These calculated values have been blurred a little, so none is exact

| formula | symmetry | case | theory | remark | result |
|---|---|---|---|---|---|
| wurtzite GaN | P63mc | interstitial H | approximate HSE06 hybrid DFT | - | charge-state transition level (-/+) referenced to the VBM 2.03 eV |
| HfZrO4 | Pc | N on O's site next to W on Hf's site, an ordered alloy | approximate HSE06 hybrid DFT | some electrons of N_O–W_Hf(-4) may be the host's own; a level of N_O–W_Hf may be missing | charge-state transition level (4-/3-) referenced to the VBM 5.4 eV |
| cubic diamond (C) | - | sulfur substitutional neighboring an oxygen substitutional | approximate HSE06 hybrid DFT | O_C–S_C(0) has rearranged away from the named sites; O_C–S_C(-1) has rearranged away from the named sites | charge-state transition level (-/0) referenced to the VBM 4.17 eV |
| 4H-SiC | - | boron incorporated on the carbon sublattice neighboring boron incorporated on the carbon sublattice | approximate HSE06 hybrid DFT | - | charge-state transition level (2-/-) referenced to the VBM 1.43 eV |
| monoclinic ZrO2 | P21/c | Cl on O's site next to N on O's site | approximate HSE06 hybrid DFT | the host may rearrange around Cl_O–N_O(+2) | charge-state transition level (0/2+) referenced to the VBM 1.56 eV |
| C-type Sc2O3 | - | silicon incorporated on the scandium sublattice neighboring nitrogen incorporated on the oxygen sublattice | approximate HSE06 hybrid DFT | N_O–Si_Sc(+6) may not be converged; the host may rearrange around N_O–Si_Sc(+6) | charge-state transition level (5+/6+) referenced to the VBM 0.82 eV |
| InGaZnO4 | #10 | indium vacancy neighboring tin incorporated on the gallium sublattice, alloy in an ordered configuration | approximate HSE06 hybrid DFT | Sn_Ga–v_In(+2) can rearrange into a lower defect; the host may rearrange around Sn_Ga–v_In(+2); a lower state of Sn_Ga–v_In(+2) may be missing; the host may rearrange around Sn_Ga–v_In(+1); Sn_Ga–v_In can rearrange into a lower defect | charge-state transition level (+/2+) referenced to the VBM 0.8 eV |
| wurtzite AlN | - | titanium incorporated on the aluminum sublattice | approximate HSE06 hybrid DFT | - | charge-state transition level (0/+) referenced to the VBM 3.57 eV |